Estimates, from a fitted model

Columns: ML-estimated band gap [eV]; ML-estimated enthalpy of formation from the elements [eV atom⁻¹]; ML-estimated linear expansion coefficient [10⁻⁶/K]
Li8Nb0.4Ta1.6O9 4.53, -2.64, 18.3
Pb0.91Sr0.09Te 0.43, -0.46, 20.4
Li12Cu6Si6O24 3.35, -2.36, 9.9
Ba0.3Sr0.7CeN2 1.76, -1.42, 10.3
Li2S0.8Se0.2 (space group #225) 4.03, -1.51, 25.4
Ca0.2Ba1.8GeSe4 2.19, -1.54, 15.5
Rb3Li4Fe7O14 2.60, -1.87, 13.4
RbNb2.95W0.05Te2O12 3.44, -2.23, 10.2
BaCd7Se8 (space group F-43m) 1.85, -0.88, 6.0
Ca2Si0.75Ge0.25 1.21, -0.59, 17.0
Cu2PtSnSe4 0.86, -0.35, 8.5
AgAlSSe 2.88, -0.82, 6.7
Ba4Sb2WO12 3.71, -2.62, 11.7
NNaZn 1.43, -0.23, 20.0
Ba0.8Sr1.2SmInSe5 2.22, -1.81, 13.4
CsGe0.9P0.1BiS4 2.08, -0.72, 21.2
Sr3Ca3Ru8Cl4O20 0.73, -1.90, 11.4
Mn4P6ON12 4.03, -0.81, 4.7
Ni12P2W3O26 3.09, -1.75, 10.3
LiKIn2GeSe6 2.43, -0.83, 14.2
LiP2O5 7.79, -2.44, 18.2
Ga4Sn0.94Si0.06S7 3.19, -0.84, 9.0
Li2O0.04S0.96 4.35, -1.53, 24.8
Er3Mg0.5Si0.98Ge0.02S7 2.73, -1.87, 10.7